ML-r2SCAN gives Cs2NaInF6 (R-3m) an ionic contribution to the dielectric constant of 4.33.
ML-r2SCAN gives Mg2BTaO6 (I-42m) an ionic contribution to the dielectric constant of 11.1.
ML-r2SCAN+rVV10 and HSE06 predicts that NbTeAt (R3m) has an ionic contribution to the dielectric constant of 1.09.
ML-r2SCAN+rVV10 and HSE06 gives Ba4Sr2Mn2SiSe10 (P-1) an ionic contribution to the dielectric constant of 7.2.